Estimates, from a fitted model

CdS0.14Te0.86 — ML-estimated bandgap: 1.25 electron volts
SrAs — ML-estimated bandgap: 0.89 electron volts